Machine-learning estimates, not calculations

[ML-estimated r2SCAN+rVV10] tungsten disilicide (001)/Ni2In3(10-10) interface: interface separation energy = 2.83 J/m²
[ML-estimated r2SCAN+rVV10] cubic tantalum nitride (100)/NbRuSb(100) interface (remark: this method failed a lab check: work of separation): interface separation energy = 2.38 J/m²
[ML-estimated r2SCAN+rVV10] titanium digermanide (111)/CaTi2O4(010) interface: interface separation energy = 1.63 J/m²
[ML-estimated r2SCAN+rVV10] ruthenium monosilicide (100)/sodium hydride (100) interface: interface separation energy = 1.44 J/m²
[ML-estimated r2SCAN+rVV10] rhombohedral lanthanum aluminate (10-11)/beryllium oxide (0001)A interface: interface separation energy = 3.27 J/m²
[ML-estimated r2SCAN+rVV10] BaNb4O6(001)/titanium diantimonide (110) interface: interface separation energy = 1.08 J/m²
[ML-estimated r2SCAN+rVV10] Be(0001) on CoSi(110) (FeSi structure) (remark: this method has passed no lab check, and failed one on pairs that react): work of interfacial separation per unit area = 2.52 J/m²
[ML-estimated r2SCAN+rVV10] tantalum(100)/yttrium oxyfluoride (0001) interface (remark: this method failed a lab check: work of separation): interface separation energy = 0.99 J/m²
[ML-estimated r2SCAN+rVV10] palladium monogermanide (101)/Ta5B6(010) interface: interface separation energy = 3.41 J/m²
[ML-estimated r2SCAN+rVV10] Pm-3m SrHg(100) on Fd-3m SrPd2(100): interface separation energy = 2.01 J/m²
[ML-estimated r2SCAN+rVV10] holmium monosulfide (100)/LiPb(11-20) interface: interface separation energy = 0.87 J/m²
[ML-estimated r2SCAN+rVV10] ZrPtGe(100)/tantalum disilicide (10-10) interface: interface separation energy = 4 J/m²
[ML-estimated r2SCAN+rVV10] titanium aluminide (101)/titanium(10-11) interface: interface separation energy = 3.79 J/m²
[ML-estimated r2SCAN+rVV10] scandium monosulfide (100)/discandium carbide (01-11) interface: interface separation energy = 1.11 J/m²
[ML-estimated r2SCAN+rVV10] iridium(100)/sodium chloride (110) interface (remark: this method failed a lab check: work of separation): interface separation energy = 0.72 J/m²
[ML-estimated r2SCAN+rVV10] SnF3(100)/lithium orthotantalate (001) interface: interface separation energy = 0.6 J/m²
[ML-estimated r2SCAN+rVV10] niobium diantimonide (001)/LaPt2(100) interface: interface separation energy = 2.66 J/m²
[ML-estimated r2SCAN+rVV10] ditungsten carbide (111)/ytterbium(100) interface: interface separation energy = 2.71 J/m²
[ML-estimated r2SCAN+rVV10] titanium(10-10)/ScNi2(111) interface: interface separation energy = 4.99 J/m²
[ML-estimated r2SCAN+rVV10] holmium(0001)/VIr3(111) interface: interface separation energy = 4.35 J/m²
[ML-estimated r2SCAN+rVV10] Ni(001) on HfSi2(101) (C49 structure) (remark: this method has passed no lab check, and failed one on pairs that react): work of interfacial separation per unit area = 4.45 J/m²
[ML-estimated r2SCAN+rVV10] Pm-3n Nb3Pt(111) on C2/m AlNbO4(001) (remark: this method failed a lab check: work of separation): interface separation energy = 1.54 J/m²
[ML-estimated r2SCAN+rVV10] Zr(0001) on CaTiO3(001) (orthorhombic perovskite structure) (remark: this method failed a lab check: a work of adhesion's change between two substrates): work of interfacial separation per unit area = 2.39 J/m²
[ML-estimated r2SCAN+rVV10] sodium(110)/lead fluoride (110) interface (remark: this method failed a lab check: work of separation): interface separation energy = 0.61 J/m²
[ML-estimated r2SCAN+rVV10] yttrium phosphide (100)/strontium oxide (100) interface (remark: this method failed a lab check: work of separation): interface separation energy = 0.62 J/m²
[ML-estimated r2SCAN+rVV10] tantalum hemicarbide (01-11)/RbHoSe2(11-20) interface (remark: this method failed a lab check: work of separation): interface separation energy = 1.39 J/m²
[ML-estimated r2SCAN+rVV10] tetragonal molybdenum dioxide (001)/Sc4C3(100) interface (remark: this method failed a lab check: work of separation): interface separation energy = 3.4 J/m²
[ML-estimated r2SCAN+rVV10] P213 PtAl(110) on P-4m2 AlInAs2(100) [zincblende (110)] (remark: this method failed a lab check: work of separation): interface separation energy = 1.84 J/m²
[ML-estimated r2SCAN+rVV10] GST124(0001)/strontium metasilicate (10-1) interface: interface separation energy = 0.29 J/m²
[ML-estimated r2SCAN+rVV10] Ba4Sb2O(001)/Gd3NbO7(100) interface: interface separation energy = 1.3 J/m²
[ML-estimated r2SCAN+rVV10] Ti3Ge(101)/Ti5Te4(100) interface: interface separation energy = 1.77 J/m²
[ML-estimated r2SCAN+rVV10] tungsten mononitride (10-12)/Ta2AlC(0001) interface: interface separation energy = 6.03 J/m²